Properties predicted by machine learning for real and hypothetical materials (not calculations):

Crystal	Functional	Remark	Result
In0.125Al0.875As/In0.25Al0.75As interface on AlAs0.375Sb0.625(001)	ML-HSE06+SOC	this method failed a lab check	hole barrier from In0.125Al0.875As into In0.25Al0.75As -0.02 eV
Cd0.875Mg0.125S0.8125Se0.1875/GaAs0.375Sb0.625 on CdS(110)	ML-HSE06+SOC	this method failed a lab check	hole barrier from Cd0.875Mg0.125S0.8125Se0.1875 into GaAs0.375Sb0.625 -1.89 eV
Si0.03125Ge0.96875/GaAs0.625P0.375 interface on GaAs(001)	ML-HSE06+SOC	this method failed a lab check	hole barrier from Si0.03125Ge0.96875 into GaAs0.625P0.375 0.66 eV
Cd0.0625Zn0.9375O/In0.125Al0.875N interface on AlN(0001)	ML-HSE06+SOC	this method failed a lab check	hole barrier from Cd0.0625Zn0.9375O into In0.125Al0.875N 0.65 eV
In0.3125Al0.6875As0.375Sb0.625/In0.25Al0.625Ga0.125Sb on GaSb(001)	ML-HSE06+SOC	this method failed a lab check	hole barrier from In0.3125Al0.6875As0.375Sb0.625 into In0.25Al0.625Ga0.125Sb -0.29 eV
MgS0.8125Se0.1875/AlP interface on GaAs(001)	ML-HSE06+SOC	this method failed a lab check	hole barrier from MgS0.8125Se0.1875 into AlP -1.52 eV
AlP/Al0.6875Ga0.3125P interface on Al0.25Ga0.75P(110)	ML-HSE06+SOC	this method failed a lab check	hole barrier from AlP into Al0.6875Ga0.3125P -0.19 eV
In0.4375Al0.5625As0.375Sb0.625/ZnS0.1875Te0.8125 interface on InP(001)	ML-HSE06+SOC	this method failed a lab check	hole barrier from In0.4375Al0.5625As0.375Sb0.625 into ZnS0.1875Te0.8125 0.61 eV
ZnSe0.1875Te0.8125/In0.625Al0.375As interface on GaSb(001)	ML-HSE06+SOC	this method failed a lab check	hole barrier from ZnSe0.1875Te0.8125 into In0.625Al0.375As -0.06 eV
In0.25Ga0.75As0.125Sb0.875/GaP0.0625Sb0.9375 on InAs(001)	ML-HSE06+SOC	this method failed a lab check	hole barrier from In0.25Ga0.75As0.125Sb0.875 into GaP0.0625Sb0.9375 0.05 eV
In0.8125Ga0.1875P/In0.6875Al0.25Ga0.0625As0.9375Sb0.0625 interface on InAs(001)	ML-HSE06+SOC	this method failed a lab check	hole barrier from In0.8125Ga0.1875P into In0.6875Al0.25Ga0.0625As0.9375Sb0.0625 -0.17 eV
In0.25Ga0.75As0.3125Sb0.6875/Al0.625Ga0.375As0.5625Sb0.4375 interface on In0.2Ga0.8As(001)	ML-HSE06+SOC	this method failed a lab check	hole barrier from In0.25Ga0.75As0.3125Sb0.6875 into Al0.625Ga0.375As0.5625Sb0.4375 0.65 eV